Estimates for ideal, clean interfaces

## Pm-3m PrB6(111) on R-3m PtCoO2(0001)
estimated r2SCAN+rVV10 results
work per unit area to separate the interface into two free surfaces: 4.9 J m⁻²

## D03 LaMg3 (110)/trigonal silica (10-10)
estimated r2SCAN+rVV10 results
remark: this method failed a lab check: work of separation
work per unit area to separate the interface into two free surfaces: 3.07 J m⁻²

## cubic Co2MnSi (110)/cubic hafnium nitride (100)
estimated r2SCAN+rVV10 results
work per unit area to separate the interface into two free surfaces: 2.82 J m⁻²

## Fm-3m Ag(111) on R-3m AgScO2(0001)
estimated r2SCAN+rVV10 results
remark: this method failed a lab check: work of separation
work per unit area to separate the interface into two free surfaces: 1.66 J m⁻²

## Pm-3m VTc(100) on P4/mmm MnAl(001)
estimated r2SCAN+rVV10 results
work per unit area to separate the interface into two free surfaces: 4.88 J m⁻²

## tantalum nitride (11-20) [P-62m]/tetragonal magnesium fluoride (100)
estimated r2SCAN+rVV10 results
remark: this method failed a lab check: work of separation
work per unit area to separate the interface into two free surfaces: 1.27 J m⁻²

## hexagonal indium(III) selenide (10-10)/orthorhombic chromium sulfide bromide (001)
estimated r2SCAN+rVV10 results
work per unit area to separate the interface into two free surfaces: 0.15 J m⁻²

## CrB-type nickel monoboride (110)/L12 trinickel silicide (110)
estimated r2SCAN+rVV10 results
work per unit area to separate the interface into two free surfaces: 5 J m⁻²

## hexagonal tantalum disulfide (0001)/cubic germanium (100)
estimated r2SCAN+rVV10 results
remark: this method failed a lab check: work of separation
work per unit area to separate the interface into two free surfaces: 1.11 J m⁻²

## rhombohedral iridium trifluoride (0001)/palmierite-type barium orthovanadate (0001)
estimated r2SCAN+rVV10 results
work per unit area to separate the interface into two free surfaces: 1.49 J m⁻²

## Fm-3m HfB12(100) on P-6m2 MoP(10-10)
estimated r2SCAN+rVV10 results
work per unit area to separate the interface into two free surfaces: 2.8 J m⁻²

## Fd-3m HfMo2(110) on Pnma LaGaO3(100)
estimated r2SCAN+rVV10 results
remark: this method failed a lab check: work of separation
work per unit area to separate the interface into two free surfaces: 3.14 J m⁻²

## hexagonal cadmium sulfide (10-10)/hexagonal lead iodide (0001) [4H polytype]
estimated r2SCAN+rVV10 results
work per unit area to separate the interface into two free surfaces: 0.21 J m⁻²

## cubic zirconium nitride (100)/orthorhombic Hf3AlN (001)
estimated r2SCAN+rVV10 results
work per unit area to separate the interface into two free surfaces: 2.57 J m⁻²

## hexagonal Zr5Si3 (10-10)/rock-salt niobium nitride (100)
estimated r2SCAN+rVV10 results
work per unit area to separate the interface into two free surfaces: 3.16 J m⁻²

## B3 beryllium telluride (100)/cubic germanium telluride (100)
estimated r2SCAN+rVV10 results
work per unit area to separate the interface into two free surfaces: 0.44 J m⁻²